Surrogate-model predictions

compound; functional; remark; result
I41/amd Zr9S2(001) on P42/mcm AgTaF6(001); ML-predicted r2SCAN+rVV10; this method failed a lab check: work of separation; separation work 1.9 J/m^2
Pmc21 ScAlN2(010) [wurtzite (10-10)]/Pca21 ZrO2(100); ML-predicted r2SCAN+rVV10; -; separation work 2.1 J/m^2
Pa-3 ZnSe2(110)/P-3m1 TiS2(0001); ML-predicted r2SCAN+rVV10; -; separation work 0.3 J/m^2
I4/mcm CoSn2(110)/I41/amd YSi2(103); ML-predicted r2SCAN+rVV10; -; separation work 1.7 J/m^2
R-3m LiPb(10-11)/F-43m GaAs(100); ML-predicted r2SCAN+rVV10; this method failed a lab check: work of separation; separation work 1.3 J/m^2
Pt(001) coating on MoB2(01−12); ML-predicted r2SCAN+rVV10; this method has passed no lab check, and failed one on pairs that react; ideal work of separation (W_sep) 4.5 J/m^2
Cmcm YGe3(021)/C2/m Nb6C5(11-1); ML-predicted r2SCAN+rVV10; -; separation work 2.8 J/m^2
I4/m Ba2CaWO6(101) on R-3 CrCl3(0001); ML-predicted r2SCAN+rVV10; -; separation work 0.4 J/m^2
P42/mnm SnO2(101)/Cmce LaOS(110); ML-predicted r2SCAN+rVV10; -; separation work 1.2 J/m^2
Fm-3m YH2(110) on R32 Ni3Se2(10-11); ML-predicted r2SCAN+rVV10; -; separation work 1.6 J/m^2
P-3m1 Ac2O3(0001)/P63/mmc MoTe2(0001); ML-predicted r2SCAN+rVV10; -; separation work 0.6 J/m^2
R-3m Bi(0001) on Pm-3m ThRh3(111); ML-predicted r2SCAN+rVV10; -; separation work 2.1 J/m^2
Pnma SrRuO3(100) on P-62m TaN(10-11); ML-predicted r2SCAN+rVV10; -; separation work 3 J/m^2
Pm-3m LiTl(110)/P6/mmm YB2(10-11); ML-predicted r2SCAN+rVV10; -; separation work 1.8 J/m^2
Cu(001) coating on Si-ended V3Si(111); ML-predicted r2SCAN+rVV10; this method has passed no lab check, and failed one on pairs that react; ideal work of separation (W_sep) 3.3 J/m^2
Fm-3m Ag(111) on P-421m BaTe3(001); ML-predicted r2SCAN+rVV10; this method failed a lab check: work of separation; separation work 1 J/m^2